To the reader: each result here is what a machine-learned model estimates the named functional would give, not a calculation or measurement. Some random noise has been added.

The ML-r2SCAN meta-GGA result for the minimum segregation energy (interface minus semiconductor interior, at the most favourable site) of a single Nb interstitial placed at the PdTe (relaxed from COD 1538227)-on-Si (111) interface (remark: an idealized interface) is -1.5 eV.
Going by ML-r2SCAN meta-GGA, the bulk-to-interface transfer energy (dopant energy at the best interface site minus that in the semiconductor) for the Ni₅Ga₃/Si (111) interface with substitutional B on the Si site (remark: an idealized interface) should be -0.25 eV.
Using ML-r2SCAN meta-GGA, we find that the bulk-to-interface transfer energy (dopant energy at the best interface site minus that in the semiconductor) for an interface between Nb₄N₅ and Si (001) containing Be on the Si sublattice (remark: an idealized interface) is -2.0 eV.
With the ML-r2SCAN meta-GGA functional, the interfacial segregation energy for an interstitial Na atom at the buried interface of NbCr₂-covered Si (111) (remark: an idealized interface) works out to about -1.42 eV.
Note on one S atom in place of a host Si atom sitting between the a-Dy₀.₉Si₀.₁O₁.₅₅ film and the SiGe (001) surface (remark: an idealized interface; a learned potential made the glass): interface segregation energy (referenced to the dopant inside the semiconductor, negative if the best interface site attracts it) with ML-r2SCAN meta-GGA is -1.05 eV.
System: Sn substituting for Ge sitting between the PtGe₂ film and the Ge (001) surface (remark: an idealized interface); functional: ML-r2SCAN meta-GGA; segregation energy per dopant atom: about -0.3 eV.
The entry for an extra Li atom between lattice sites at the Er₅Si₃/Ge (001) interface (remark: an idealized interface) records the ML-r2SCAN meta-GGA solute segregation energy (energy with the dopant at its preferred interface site less that with it in the semiconductor) as -1.1 eV.
In this work, the interfacial segregation energy for In occupying one Si site at the boundary between SiGe (001) and a film of PdIn (remark: an idealized interface) at the ML-r2SCAN meta-GGA level is about -1.11 eV.
The interface segregation energy that ML-r2SCAN meta-GGA assigns to one Au atom in an interstitial position at the Ge (001) face beneath a layer of NiGa (CsCl type) (remark: an idealized interface) is -2.2 eV.
The ML-r2SCAN meta-GGA segregation energy per dopant atom for a single In atom replacing Ge at the interface that Ge (110) forms with Co (hcp) (remark: an idealized interface) is -1.72 eV.
Modelling As at a site normally held by Si where Sr₅Ge₃ meets Si (110) (remark: an idealized interface) with ML-r2SCAN meta-GGA, one finds that the dopant segregation energy (positive if the dopant prefers the semiconductor interior to every interface site) is -1.6 eV.
The interface segregation energy (referenced to the dopant inside the semiconductor, negative if the best interface site attracts it) obtained with ML-r2SCAN meta-GGA for Sb substituting for Si at the Si (111) face beneath a layer of Cd (remark: an idealized interface) is -1.2 eV.
Density functional theory with ML-r2SCAN meta-GGA puts the minimum segregation energy (interface minus semiconductor interior, at the most favourable site) for Ga occupying one Si site at the SiGe (110) face beneath a layer of Lu (remark: an idealized interface) at -0.9 eV.
